# A fitted model's guesses for possibly hypothetical materials (not first-principles results)

With ML-r2SCAN+rVV10, we obtain for C7F8CuIN2O2 (space group P-1) a gap slope with pressure of -35 meV/GPa.